Estimates, from a fitted model

Columns: ML-estimated band gap [electron volts]; ML-estimated melting temperature [kelvin]; ML-estimated bulk modulus [gigapascals]; ML-estimated room-temperature thermal conductivity [W/mK]
K2PdI0.02Br3.98 | 1.75 737 13.0 1.01
Dy0.5Er1.5Mn2O7 | 1.89 1963 205 2.91
YV2FeO8 | 1.96 1520 103 3.23
BaBiBrO2 | 3.48 1325 40.0 1.14
Sr2AlErS5 | 3.44 1655 56 1.12
Ba0.3Zn0.7LiP | 1.69 1465 52 2.65
CsDyC2O6 | 5.77 1274 48.3 1.48
SrCd1.9Be0.1As2 | 0.71 1334 53 2.26